compound, symmetry, system, functional, remark, result
Na2SiAs2, No. 72, point defect O_{As}, ML-DFT-HSE06, further charges may be stable, transition level ε(0/+) measured from the VBM 0.9 eV
Pb(111) on W2C(101) (ζ-Fe2N structure), -, -, ML-r2SCAN+rVV10, this method failed a lab check, ideal work of separation 2.0 J m-2
Mn5ThSb13, No. 204, -, ML-DFT-PBEsol, -, ΔHf -0.1 eV/atom
AgNiSc3, No. 69, -, ML-DFT-r2SCAN, -, modulus of rigidity (G) 20 GPa